This document contains no calculations or measurements, only machine-learned estimates of what each named method would give. Some random noise has been added.

This section concerns the titanium nitride (001)/BaO-terminated barium titanate (001) (cubic perovskite structure) interface after the addition of C at an areal density of 12.6 nm^-2 (remark: this method failed a lab check: a work of adhesion's change between two substrates), whose relaxed film-substrate work of separation in estimated r2SCAN+rVV10 is 0.51 J/m^2.
Applied to lead(001) on rhodium silicide (110) (FeSi structure) with Mg at 1.31 monolayer coverage trapped beneath the film (remark: this method has passed no lab check, and failed one on pairs that react), estimated r2SCAN+rVV10 gives the relaxed work of separation (impurity left on the energetically preferred surface) as 1.29 J/m^2.
Modelling lead(111) on zirconia(1̄11) (baddeleyite structure) with a sheet density of 2.3e14 N atoms per cm² trapped beneath the film (remark: this method failed a lab check: a work of adhesion's change between two substrates) with estimated r2SCAN+rVV10, one finds that the impurity-modified work of separation is 0.6 J/m^2.
[estimated r2SCAN+rVV10] The relaxed film-substrate work of separation for the tantalum(110)/YLF(101) (scheelite structure) interface after the addition of Cl at 0.58 monolayer coverage (remark: this method failed a lab check: a work of adhesion's change between two substrates) is about 0.43 J/m^2.
